Estimated by a model fitted to DFT

cubic BaO(100)/perovskite KTaO3(110) junction
functional: ML-estimated r2SCAN+rVV10
interfacial work of separation: 0.59 J/m2

I4/mcm V5Si3(100) on P-3m1 MgBr2(0001)
functional: ML-estimated r2SCAN+rVV10
remark: this method failed a lab check: work of separation
interfacial work of separation: 0.49 J/m2

cubic LaH2(110)/cubic ThO2(111) junction
functional: ML-estimated r2SCAN+rVV10
remark: this method failed a lab check: work of separation
interfacial work of separation: 0.78 J/m2

P6/mmm AlB2(10-11) on F-43m ZnTe(100)
functional: ML-estimated r2SCAN+rVV10
remark: this method failed a lab check: work of separation
interfacial work of separation: 0.67 J/m2

P6/mmm SrAg5(10-10) on Cmcm CaAg(111)
functional: ML-estimated r2SCAN+rVV10
interfacial work of separation: 1.72 J/m2

orthorhombic LaLuO3(100)/cubic Na2S(110) junction
functional: ML-estimated r2SCAN+rVV10
interfacial work of separation: 0.89 J/m2

tetragonal AcOCl(001)/tetragonal FeGa3(001) junction
functional: ML-estimated r2SCAN+rVV10
interfacial work of separation: 0.45 J/m2

cubic Cu3Au(111)/monoclinic Te2O5(100) junction
functional: ML-estimated r2SCAN+rVV10
remark: this method failed a lab check: work of separation
interfacial work of separation: 1.65 J/m2

I4/mmm WSi2(110) on P63/mmc Tc(0001)
functional: ML-estimated r2SCAN+rVV10
interfacial work of separation: 4.85 J/m2

NaCl-type InTe(100)/defect chalcopyrite ZnAl2Te4(100) junction
functional: ML-estimated r2SCAN+rVV10
remark: this method failed a lab check: work of separation
interfacial work of separation: 0.23 J/m2

hexagonal Zr(0001)/tetragonal Sn(110) junction
functional: ML-estimated r2SCAN+rVV10
interfacial work of separation: 2.82 J/m2

tetragonal Pt3Ge(211)/cubic LaRu2(111) junction
functional: ML-estimated r2SCAN+rVV10
interfacial work of separation: 3.56 J/m2